compound; space group; system; method; remark; result
Cd2TeS; I-42d, #122; at 300 K; ML-r²SCAN+rVV10; -; 4ph percentage of the scattering rate of heat-carrying modes 29.1
NbHS2; Pma2, #28; -; ML-HSE; -; estimated direct band gap with SOC 2.32 eV
K2PtO3; Fddd, #70; -; ML-r²SCAN; -; electron mass parallel to the c-axis 4.5 m0
BaBe2Hf2O7; I4/mmm, #139; -; ML-r²SCAN+SOC; -; spin-splitting parameter α of the conduction band 0.0000 eV Å
Ca3Cu2W2O12; P1, #1; -; ML-r²SCAN+U; -; bandgap calculated with spin–orbit coupling (SOC) 0.62 eV
Mg3PdAl3Si2; Pm, #6; -; ML-r²SCAN; probably metallic, and in good metals electrons carry most of the heat; κL,min 1.14 W/(m K)
AsPb2SeNO8; C2/c; -; ML-r²SCAN+rVV10; -; E_coh (SOC) 3.94 eV per atom
MgCuAs; P-62m, #189; -; ML-r²SCAN; -; bulk resistivity × electron mean free path 248 ×10⁻¹⁶ Ω m²